Neural-network predictions:

According to ML-r²SCAN+rVV10, rubidium manganese sodium selenide (RbMnNaSe2) [No. 67] has an electron band mass of 0.7 mₑ.
At the ML-DFT-r2SCAN level, Mg6Zn3P4N2 [Ibca] shows an electron band mass of 0.3 mₑ.
At the ML-r²SCAN+rVV10 level, cesium zinc technetium sulfide (Cs2Zn4Tc2S11) [No. 75] shows an electron band mass of 6 mₑ.
At the ML-r²SCAN+U level, PrGa2Fe2Cu3O12 [No. 12] shows an electron band mass of 5 mₑ.
According to ML-DFT-r2SCAN, francium silver bismuth fluoride (Fr3AgBiF9) [No. 8] has an electron band mass of 2.6 mₑ.
At the ML-r²SCAN+rVV10 level, InGeI3 [No. 161] shows an electron band mass of 0.5 mₑ.
At the ML-DFT-r2SCAN level, K2MgH2F2 [No. 139] shows an electron band mass of 0.7 mₑ.
At the ML-DFT-r2SCAN level, strontium calcium silicide (Sr5Ca3Si4) [No. 6] shows an electron band mass of 0.3 mₑ.
According to ML-r²SCAN+U, gallium manganese vanadium oxide (GaMnVO6) [No. 21] has an electron band mass of 2.2 mₑ.
At the ML-r²SCAN+rVV10 level, C8H6MoO3 [No. 14] shows an electron band mass of 6 mₑ.
According to ML-r²SCAN+U, LiY3Np6TiGe2O24 [No. 15] has an electron band mass of 12 mₑ.
According to ML-r²SCAN+rVV10, Si16H10Br12 [No. 2] has an electron band mass of 1.0 mₑ.
According to ML-r²SCAN+rVV10, Ba2PoF2 [I4/mmm] has an electron band mass of 0.8 mₑ.
According to ML-DFT-r2SCAN, thallium gallium fluoride (TlGaF6) [No. 148] has an electron band mass of 0.6 mₑ.
At the ML-DFT-r2SCAN level, PbNb2V2O11 [R-3m] shows an electron band mass of 1.3 mₑ.
At the ML-DFT-r2SCAN level, Sr2GeO4 [No. 11] shows an electron band mass of 0.4 mₑ.